Machine-learning estimates, not calculations

formula & method & remark & work of separation [J/m²] \\
\hline
TiN(001) on NiSi(011) (MnP structure) & ML-estimated r2SCAN+rVV10 & this method has passed no lab check, and failed one on pairs that react & 1.74 \\
cubic LuS(100)/C15 MgCu$_2$(100) & ML-estimated r2SCAN+rVV10 & - & 1.62 \\
cubic ErSb(100)/orthorhombic BeSiN$_2$(010) & ML-estimated r2SCAN+rVV10 & this method failed a lab check: work of separation & 1.14 \\
monoclinic MgMoO$_4$(110)/cubic CdS(110) & ML-estimated r2SCAN+rVV10 & - & 0.41 \\
orthorhombic Nb$_3$B$_4$(001)/cubic GaSb(110) & ML-estimated r2SCAN+rVV10 & this method failed a lab check: work of separation & 2.79 \\
TiSi$_2$(001) [Fddd]/rock-salt PaN(100) & ML-estimated r2SCAN+rVV10 & - & 2.44 \\
rock-salt NaI(100)/cubic Hg$_3$S$_2$Cl$_2$(100) & ML-estimated r2SCAN+rVV10 & - & 0.47 \\
tetragonal Mo$_2$B(211)/fcc Ag(100) & ML-estimated r2SCAN+rVV10 & - & 2.59 \\
trigonal SnSe$_2$(0001)/orthorhombic SrHfO$_3$(001) & ML-estimated r2SCAN+rVV10 & - & 0.36 \\
cubic Cu$_3$Au(110)/orthorhombic NaAlF$_4$(010) & ML-estimated r2SCAN+rVV10 & this method failed a lab check: work of separation & 0.54 \\
Cmcm TaB(001) on P63/mmc Zr2InN(0001) & ML-estimated r2SCAN+rVV10 & - & 4.23 \\
orthorhombic ZrGe$_2$(021)/zinc-blende BeTe(110) & ML-estimated r2SCAN+rVV10 & this method failed a lab check: work of separation & 0.93 \\
Fm-3m Rh(100) on Pm-3m ZrRu(110) & ML-estimated r2SCAN+rVV10 & - & 5.4 \\
R-3m Ti5Al2C3(0001) on P-31m SrSb2O6(10-12) & ML-estimated r2SCAN+rVV10 & this method failed a lab check: work of separation & 4.6 \\
cubic PbTiO$_3$(100)/rhombohedral La$_4$Ti$_3$O$_{12}$(10$\bar{1}$4) & ML-estimated r2SCAN+rVV10 & - & 1.57 \\
orthorhombic PtSi(101)/bcc Nb(100) & ML-estimated r2SCAN+rVV10 & - & 4.03 \\
α-Pt$_2$Si(101)/cubic TbHg(110) & ML-estimated r2SCAN+rVV10 & - & 2.88 \\
bcc Nb(100)/C15 ZrW$_2$(110) & ML-estimated r2SCAN+rVV10 & - & 5.17 \\
P63/mmc Zr(10-10) on Pnma Ca2Ge(001) & ML-estimated r2SCAN+rVV10 & this method failed a lab check: work of separation & 1.75 \\
Fd-3m Ge(110) on R-3m NaLuS2(10-14) & ML-estimated r2SCAN+rVV10 & - & 0.52 \\
tetragonal Ni$_3$P(110)/hexagonal VB$_2$(10$\bar{1}$2) & ML-estimated r2SCAN+rVV10 & - & 3.75 \\
TiO$_2$(112) [I4$_1$/amd]/orthorhombic CoAsS(010) & ML-estimated r2SCAN+rVV10 & - & 0.97 \\
P63/mcm Sc5Si3(0001) on Fm-3m PtSn2(111) & ML-estimated r2SCAN+rVV10 & - & 2.6 \\
cubic KMgF$_3$(110)/tetragonal ZnF$_2$(110) & ML-estimated r2SCAN+rVV10 & - & 1.04 \\
monoclinic MoO$_2$(010)/B2 PrMg(100) & ML-estimated r2SCAN+rVV10 & - & 3.43 \\
hexagonal Pt$_2$Si$_3$(0001)/rhombohedral MgCN$_2$(01$\bar{1}$2) & ML-estimated r2SCAN+rVV10 & this method failed a lab check: work of separation & 0.79 \\
tetragonal Ni$_3$P(101)/monoclinic YTaO$_4$(010) & ML-estimated r2SCAN+rVV10 & this method failed a lab check: work of separation & 0.86 \\
Fm-3m Cs2ZrCl6(100) on Fm-3m NaI(100) & ML-estimated r2SCAN+rVV10 & - & 0.14 \\
cubic ZnSe(110)/rhombohedral RbTmS$_2$(0001) & ML-estimated r2SCAN+rVV10 & - & 0.18 \\
interface between Tl(0001) and Ta-terminated Ta$_2$N(10$\bar{1}$1) & ML-estimated r2SCAN+rVV10 & this method has passed no lab check, and failed one on pairs that react & 2.4 \\
rhombohedral AgInO$_2$(01$\bar{1}$2)/β-BeO$_2$H$_2$(001) & ML-estimated r2SCAN+rVV10 & - & 1.11 \\
trigonal SrSb$_2$O$_6$(10$\bar{1}$1)/cubic Ge(111) & ML-estimated r2SCAN+rVV10 & - & 1.47 \\